Estimates, from a fitted model

# ML-estimated coefficient of thermal conductivity [W m⁻¹ K⁻¹]; ML-estimated energy of formation [eV/atom]; ML-estimated mean atomic volume [Å³]
Zr₁.₁₂Ir₀.₉₈Sb₀.₇₆₅Bi₀.₁₃₅, 6.2, -1.00, 20
CrPPt, 4.6, -0.54, 14.0
Al₀.₄₃Ga₀.₅₇N (space group #186), 40, -1.13, 11.0
Bi₂GeSe₅, 0.74, -0.33, 27
K3Rb2Dy3Mo6O25, 1.7, -2.51, 17.2
K3NbO4 (space group Pnma), 1.6, -2.44, 19.1
CrFO, 8, -2.65, 10.7
Sc3GaGeTe7, 0.8, -0.97, 29